Surrogate-model predictions

formula & functional & remark & W$_{sep}$ [J m-2] \\
\hline
cubic calcium(100) on top of tetragonal strontium molybdate (101) & ML-predicted r2SCAN+rVV10 & this method failed a lab check: work of separation & 0.89 \\